crystal; space group; method; remark; predicted onset above band gap [eV]
C₂₈H₂₆Au₂N₆S₄; P1̄; ML-r2SCAN+rVV10 shifted to the HSE06 gap; -; 0.061
Pd₈Zn₃MgSe₁₂; P1̄; ML-r2SCAN shifted to the HSE06 gap; -; 0.210
C₈H₁₆Cl₂N₂OPtS; P1̄; ML-r2SCAN+rVV10 shifted to the HSE06 gap; -; 0.107
In₂Y₄Rb₃K₃O₁₂; C2/m; ML-r2SCAN shifted to the HSE06 gap; -; 0.191
VTl₂MgF₆; I4/mmm; ML-r2SCAN+U shifted to the HSE06 gap; -; 1.372
Ni3ZnO4; R-3m; ML-r2SCAN shifted to the HSE06 gap; -; 0.719
Rb₆Ge₂O₇; P2₁/c; ML-r2SCAN shifted to the HSE06 gap; -; 0.594
Ra2Cu(AsO4)2; C2/m; ML-r2SCAN shifted to the HSE06 gap; -; 0.105
TlCsSiTeS₂; Pmn2₁; ML-r2SCAN+rVV10 shifted to the HSE06 gap; -; 0.273
Ba8In4GaRh3O20; I4/mmm; ML-r2SCAN shifted to the HSE06 gap; -; 0.670
Au₅Na₃S₄; Ccc2; ML-r2SCAN shifted to the HSE06 gap; -; 0.252
NaGdN₄H₈; C2/c; ML-r2SCAN shifted to the HSE06 gap; -; 0.143
BeNaKCl₄; P2₁/m; ML-r2SCAN+rVV10 shifted to the HSE06 gap; -; 0.221
GdRbP₄O₁₂; P2₁/c; ML-r2SCAN shifted to the HSE06 gap; -; 0.117
C₂₀H₁₂Ag₂O₄; C2/c; ML-r2SCAN+rVV10 shifted to the HSE06 gap; -; 0.094
Ba₃SeS₂; P3̄m1; ML-r2SCAN+rVV10 shifted to the HSE06 gap; -; 0.218
YLiSe₂; R3̄m; ML-r2SCAN shifted to the HSE06 gap; -; 1.204
Bi₄U₃Rb₄O₁₇; Cm; ML-r2SCAN+U shifted to the HSE06 gap; -; 0.526
Dy3NiGaO7; P63; ML-r2SCAN shifted to the HSE06 gap; 4f levels left out; 0.173
V₂LaSr₃O₈; Amm2; ML-r2SCAN+U shifted to the HSE06 gap; -; 0.133
CaLiKH₄; Cmcm; ML-r2SCAN shifted to the HSE06 gap; -; 0.415
WCrBaO₆; C2; ML-r2SCAN+U shifted to the HSE06 gap; -; 0.075
K3Rb6Gd2ScCl18; P-1; ML-r2SCAN+rVV10 shifted to the HSE06 gap; -; 0.193
InAg₂AsS₄; P1; ML-r2SCAN shifted to the HSE06 gap; -; 0.295
V₆RbO₁₅; P4₂/mbc; ML-r2SCAN+U shifted to the HSE06 gap; -; 0.105
Zr₃Fe₂NaO₁₂; P1̄; ML-r2SCAN+U shifted to the HSE06 gap; -; 0.063
BaSr3Ir2O2F6; P4/mmm; ML-r2SCAN shifted to the HSE06 gap; -; 0.604
In₂PbI₄; Cmmm; ML-r2SCAN shifted to the HSE06 gap + spin-orbit coupling; -; 0.196
NaScHfSe4; Imma; ML-r2SCAN+rVV10 shifted to the HSE06 gap; -; 0.182
Sc₂LaCs₃S₆; C2/m; ML-r2SCAN+rVV10 shifted to the HSE06 gap; -; 0.532
Zn₄SiSe₆; Cc; ML-r2SCAN+rVV10 shifted to the HSE06 gap; -; 0.175
PbNa₂Cl₄; P6₃; ML-r2SCAN shifted to the HSE06 gap; -; 0.132